Surrogate-model predictions for real and hypothetical materials (not simulated directly):

Task: estimate the ML-r2SCAN result for Mo2C (I41/amd).
Answer: predicted band-gap energy 0.0 eV

Task: estimate the ML-r²SCAN+rVV10 result for a-H0.58As0.42 (mass density 1.691 g cm⁻³) (remark: a learned potential made the glass).
Answer: energy of formation ΔEf 0.1 eV/atom

Q: What does ML-r²SCAN with HSE06 band edges give for Pt5Ga3/O-terminated diamond(111) (remark: this method failed a lab check)?
A: The electron injection barrier is 3.9 eV.

Task: estimate the ML-HSE06 result for LuBr2 (C2/m, No. 12).
Answer: high-frequency dielectric constant 4.7

Task: estimate the ML-r²SCAN+rVV10 with HSE06 band edges result for the Al3Sc(111)–HfSiO4(101) interface.
Answer: electron injection barrier 2.9 eV

Q: What does ML-r2SCAN give for Pt2Sn3Co6Al3La42 (P-4m2, No. 115)?
A: The modulus of rigidity (G) is 17 GPa.

Q: What does ML-r2SCAN give for the (10-10) facet of ZnPt3Hf2 (P-3m1, No. 164)?
A: The work function Φ is 4.4 eV.

Task: estimate the ML-r2SCAN result for Sn7TcMnTi7O32 (P1, No. 1).
Answer: E_f -2.5 eV/atom